Estimates, from a fitted model

Each compound, then its ML-estimated direct gap [electron volts]
BaDyCuSe3: 2.14
NbAg3Se4: 2.43
Ag3AsO3: 2.55
GaSe2H: 2.98
CsBaPS4: 3.86
Li4AlSbSe6 (C2/c): 2.20
K3LaI6: 4.10
Ga1.63Fe0.37O3: 3.65
CaSr2P2: 2.21
Ta0.79Hf0.21N0.5O1.5: 2.73
Cs2GeS3: 3.59
Al1.9Mn0.1O3: 5.12
PrAgSe2: 1.77
Ce2Dy3N5: 0.99
EuTlO3: 1.88
FeGe4P4: 0.97